ML-HSE06 + SOC gives an In0.375Al0.5Ga0.125N/In0.25Ga0.75N heterostructure (substrate: GaN(0001)) a predicted second layer's gap of 2.2 eV.
ML-HSE06 + SOC gives GaAs0.625Sb0.375/AlAs0.9375P0.0625 on Si0.375Ge0.625(001) a predicted second layer's gap of 1.9 eV.
ML-HSE06 + SOC predicts that an AlSb/In0.6875Ga0.3125As0.375Sb0.625 heterostructure (substrate: InAs0.6875Sb0.3125(110)) has a predicted second layer's gap of 0.11 eV.
ML-HSE06 + SOC predicts that an AlAs0.375Sb0.625/Al0.3125Ga0.6875Sb heterostructure (substrate: GaSb(001)) has a predicted second layer's gap of 1.0 eV.
ML-HSE06 + SOC predicts that In0.25Ga0.75As0.75Sb0.25/Al0.5Ga0.5As0.5625Sb0.4375 on InP(001) has a predicted second layer's gap of 1.4 eV.
ML-HSE06 + SOC gives an In0.875Al0.125P/In0.4375Ga0.5625As heterostructure (substrate: GaAs(001)) a predicted second layer's gap of 0.8 eV.
ML-HSE06 + SOC gives an Al0.1875Ga0.8125As0.125Sb0.875/InAs0.875Sb0.125 heterostructure (substrate: InAs(110)) a predicted second layer's gap of 0.14 eV.
ML-HSE06 + SOC predicts that GaAs0.125Sb0.875/InP0.5Sb0.5 on InP(001) has a predicted second layer's gap of 0.53 eV.
ML-HSE06 + SOC predicts that a CdTe/In0.5625Ga0.4375Sb heterostructure (substrate: CdTe(001)) has a predicted second layer's gap of 0.13 eV.
ML-HSE06 + SOC gives an In0.1875Al0.8125Sb/InAs heterostructure (substrate: InP(001)) a predicted second layer's gap of 0.35 eV.
ML-HSE06 + SOC predicts that an AlSb/GaAs0.75Sb0.25 heterostructure (substrate: AlSb(110)) has a predicted second layer's gap of 0.15 eV.
ML-HSE06 + SOC predicts that an In0.25Ga0.75P/GaSb heterostructure (substrate: InSb(001)) has a predicted second layer's gap of 0.16 eV.
ML-HSE06 + SOC gives a Ge0.90625Sn0.09375/In0.4375Ga0.5625P heterostructure (substrate: Si(001)) a predicted second layer's gap of 1.6 eV.
ML-HSE06 + SOC gives an In0.3125Ga0.6875As0.125P0.875/In0.75Al0.25As heterostructure (substrate: InP(001)) a predicted second layer's gap of 0.9 eV.
ML-HSE06 + SOC predicts that GaAs0.4375P0.5625/AlAs0.5P0.5 on GaAs(001) has a predicted second layer's gap of 1.9 eV.
ML-HSE06 + SOC gives an AlAs0.125P0.875/Al0.875Ga0.125As heterostructure (substrate: GaP(001)) a predicted second layer's gap of 1.6 eV.
ML-HSE06 + SOC predicts that an In0.1875Al0.125Ga0.6875As/In0.375Ga0.625As0.5625Sb0.4375 heterostructure (substrate: InP(001)) has a predicted second layer's gap of 0.42 eV.
ML-HSE06 + SOC gives Hg0.125Zn0.4375Cd0.4375S0.4375Te0.5625/MgSe0.75Te0.25 on Zn0.5Cd0.5Te(110) a predicted second layer's gap of 2.5 eV.
ML-HSE06 + SOC gives an AlAs0.8125Sb0.1875/In0.25Ga0.75As heterostructure (substrate: InAs(110)) a predicted second layer's gap of 0.24 eV.
ML-HSE06 + SOC predicts that Zn0.5Cd0.5Se/AlAs0.5Sb0.5 on GaSb(110) has a predicted second layer's gap of 1.4 eV.
ML-HSE06 + SOC predicts that a ZnTe/MgSe0.3125Te0.6875 heterostructure (substrate: GaAs(001)) has a predicted second layer's gap of 1.7 eV.
ML-HSE06 + SOC predicts that Si0.78125Ge0.21875/Si0.53125Ge0.46875 on Si(110) has a predicted second layer's gap of 0.7 eV.
ML-HSE06 + SOC predicts that an Al0.8125Ga0.1875Sb/Al0.5Ga0.5As0.875Sb0.125 heterostructure (substrate: InP(001)) has a predicted second layer's gap of 1.3 eV.
ML-HSE06 + SOC predicts that GaAs/MgSe on In0.25Al0.75As(001) has a predicted second layer's gap of 3.4 eV.
ML-HSE06 + SOC gives Si0.09375Ge0.90625/ZnS0.1875Se0.75Te0.0625 on Ge(110) a predicted second layer's gap of 2.2 eV.
ML-HSE06 + SOC predicts that a Hg0.375Cd0.625Se0.5625Te0.4375/Zn0.0625Mg0.9375Te heterostructure (substrate: CdTe(001)) has a predicted second layer's gap of 2.8 eV.
ML-HSE06 + SOC predicts that In0.75Al0.25P0.9375Sb0.0625/CdS on Si0.875Ge0.125(001) has a predicted second layer's gap of 1.8 eV.
ML-HSE06 + SOC gives an AlAs0.125Sb0.875/In0.75Al0.25As0.9375Sb0.0625 heterostructure (substrate: GaSb(001)) a predicted second layer's gap of 0.56 eV.
ML-HSE06 + SOC gives a Ge0.9375Sn0.0625/AlP heterostructure (substrate: ZnTe(001)) a predicted second layer's gap of 1.0 eV.
ML-HSE06 + SOC predicts that an In0.5Ga0.5P/In0.0625Al0.4375Ga0.5As heterostructure (substrate: GaAs(001)) has a predicted second layer's gap of 1.8 eV.
ML-HSE06 + SOC predicts that an In0.5625Al0.4375As/In0.5625Ga0.4375As0.75Sb0.25 heterostructure (substrate: InP(001)) has a predicted second layer's gap of 0.33 eV.
ML-HSE06 + SOC gives an In0.1875Ga0.8125As0.8125P0.1875/In0.0625Al0.9375As0.9375Sb0.0625 heterostructure (substrate: In0.25Ga0.75As(001)) a predicted second layer's gap of 1.8 eV.